Estimated by a model fitted to DFT

At the ML-DFT-HSE06 level, the vacancy–Mn complex (V_Hf–Mnᵢ) in monoclinic hafnium oxide [P2₁/c] shows a pair binding energy for neutral defects (> 0 is attractive) of 7.5 eV.